Calculated results with some random noise added

At the approximate HSE06 level, a C_N substitution paired with carbon substituting for nitrogen in orthorhombic Si2N2O shows a (0/-1) level measured from the valence band maximum of 2.92 eV.